All values below are estimates from a machine-learned model of what the named method would give, not calculations or measurements. Some random noise has been added.

[ML-estimated r2SCAN] The dopant segregation energy (best interface site relative to the semiconductor interior, negative if the interface is preferred) for the Mn_i defect at the boundary between Si(111) and a film of ScRu (remark: an idealized interface) is -2.4 eV.
For a system consisting of one P atom in place of a host Ga atom paired with C at an interstitial site at nearest-neighbour distance in GaAs (remark: all defects neutral), the ML-estimated HSE06 defect-pair binding energy is 1.6 eV.
In ML-estimated HSE06, the neutral binding energy (referenced to the two isolated neutral defects, positive if pairing is favoured) associated with zinc-blende GaP containing a single Sr atom replacing Ga and the Cr_i defect as nearest neighbours is about 2.4 eV.
Q: What is the ML-estimated HSE06 pair stabilization energy (energy saved by combining two neutral defects into a neutral complex) for the As_Si substitutional defect and the Au-on-Ge substitution side by side in SiGe? A: about 1.1 eV.
The ML-estimated r2SCAN dopant segregation energy (positive if the dopant prefers the semiconductor interior to every interface site) for the Zr2Si/Ge(001) heterointerface hosting substitutional As (remark: an idealized interface) is about -1.3 eV.
